Estimates, from a fitted model

# ML-estimated bulk modulus [GPa]; ML-estimated formation enthalpy [eV per atom]; ML-estimated Debye θ [K]; ML-estimated thermal conductivity [W/m·K]
CoH4PdPSe4: 24.9 -0.24 210 1.95
C3N5: 13.1 0.68 280 11.8
PtCr2O4: 200 -1.83 440 8.4
Dy4Si2Se3O7: 118 -3.13 350 2.41
ErHg0.97As0.03: 77 -0.60 180 16.5
Fe2O5Se: 89 -1.39 400 4.01
Cu0.04Pt0.96: 288 0.03 240 63
CrGe2: 118 -0.04 470 3.87
SrH4SO6: 40.8 -1.75 340 1.04
Pt2Lu2O7: 224 -2.19 370 6.1
Ca0.95Sr0.05CO3 (Pnma): 69 -2.53 490 1.60
Pt6Mn23 (#225): 116 -0.27 340 15.4
NI3O9: 28.3 -0.29 210 1.09
In0.92Hf0.08F3.1: 19.5 -2.88 270 3.17
KSe2S6: 12.5 -0.30 180 1.21
Zn3HoGe3P7: 75 -0.43 380 4.70
Pd0.7Ni0.3: 185 -0.04 320 87
Cr2BaAl9: 76 -0.21 440 5.2
Ge0.0499SeSn0.9471 (Pnma): 33.2 -0.44 190 1.22
RhTi3NaO8: 156 -2.70 540 2.71
CuMn2 (#140): 102 0.02 390 33.4
Sc0.87Fe0.13F0.81O0.16 (Fm-3m): 105 -2.93 470 2.41
Ta0.92W0.08C: 352 -0.69 580 38.2
FeSrSbF: 60 -1.83 270 2.43